Neural-network predictions for possibly hypothetical materials

With ML-DFT-HSE06, we obtain for SrMgSi4O10 (P4/ncc) a predicted band gap of 6.34 eV.